Estimates for ideal, clean interfaces

We ran estimated r2SCAN+rVV10 on P-6m2 ZrTe(11-20) on Pn-3m SiC2N4(110) (remark: this method failed a lab check: work of separation) and found that its work of separation is 0.88 J/m².
When a film of scandium (0001) on caesium chloride-structured ruthenium monosilicide (110) is calculated with estimated r2SCAN+rVV10 (remark: this method has passed no lab check, and failed one on pairs that react), the work of separation is 3.64 J/m².
We ran estimated r2SCAN+rVV10 on P4/mmm MnPd(110) on I4/mmm Pr2O2Te(101) (remark: this method failed a lab check: work of separation) and found that its work of separation is 1.12 J/m².
When C2/m Ga2O3(100) on Pnma NdRhO3(011) is calculated with estimated r2SCAN+rVV10, the work of separation is 1.36 J/m².